{"formula": "CePd7Au4", "sg": "P-1", "case": "neutral V_Pd defect, in the palladium-rich limit", "xc": "ML-r2SCAN", "defect formation energy [eV]": 0.69}
{"formula": "amorphous indium tungsten germanium oxide (W/(In+W+Ge) = 0.24, Ge/(In+W+Ge) = 0.17)", "xc": "ML-r2SCAN", "remark": "a learned potential made the glass", "static relative permittivity εr": 13.9}